| Formula | Symmetry | Method | Conduction spin splitting coefficient α [eV Å] |
|---|---|---|---|
| K10Na4Zn6PtF30 | P-3m1 | ML-r2SCAN + spin-orbit coupling | 0.000 |
| P16H16S2 | P21/c | ML-r2SCAN + spin-orbit coupling | 0.000 |
| Na2OsF7 | P21/c | ML-r2SCAN + spin-orbit coupling | 0.000 |
| La2AuGaSe5 | Cmc21 | ML-r2SCAN + spin-orbit coupling | 0.181 |
| TiTeWO6 | P32 | ML-r2SCAN + spin-orbit coupling | 0.288 |
| CaPtB14 | Imma | ML-r2SCAN + spin-orbit coupling | 0.000 |
| C3H6Se4 | P21/c | ML-r2SCAN + spin-orbit coupling | 0.000 |
| K2ThPt3WO12 | F-43m | ML-r2SCAN + spin-orbit coupling | 0.075 |